Q: What does ML-r2SCAN+rVV10 give for a (010)-oriented FrGdTe₂ surface (Cmce)?
A: The E_vac − E_VBM is 2.68 eV.

Task: estimate the ML-r2SCAN result for a (0001)-oriented PbNb₂O₆ surface (R-3m).
Answer: E_vac − E_VBM 5.74 eV

Q: What does ML-r2SCAN give for a (20-1)-oriented K₂Ge₂O₃ surface (C2/m)?
A: The E_vac − E_VBM is 3.29 eV.

Task: estimate the ML-r2SCAN+rVV10 result for a (11-2)-oriented Tl₂USnTe₄ surface (P2/m).
Answer: E_vac − E_VBM 4.46 eV

Q: What does ML-r2SCAN+D4 give for a (1-10)-oriented CaGa₃P₂H₄O₁₂ surface (P1)?
A: The E_vac − E_VBM is 6.59 eV.

Q: What does ML-r2SCAN+rVV10 give for the (11-20) surface of ZnInON (P3m1)?
A: The E_vac − E_VBM is 5.52 eV.

Q: What does ML-r2SCAN give for a (111)-oriented Gd₂CdO₄ surface (Fd-3m)?
A: The E_vac − E_VBM is 3.96 eV.

Task: estimate the ML-r2SCAN result for a (11-1)-oriented SrZnCdP₂ surface (P2₁/m).
Answer: E_vac − E_VBM 3.93 eV

Q: What does ML-r2SCAN give for a (111)-oriented NaBa₄Ge₂ON₅ surface (P-1)?
A: The E_vac − E_VBM is 2.13 eV.

Task: estimate the ML-r2SCAN result for the (111) surface of Li2CaMn3O8 (P4332).
Answer: E_vac − E_VBM 5.04 eV

Task: estimate the ML-r2SCAN+rVV10 result for a (010)-oriented TaSbAu₂O₈ surface (P-1).
Answer: E_vac − E_VBM 7.36 eV

Task: estimate the ML-r2SCAN result for the (010) surface of Ba2Ca2CdPtO6 (Fmm2).
Answer: E_vac − E_VBM 2.91 eV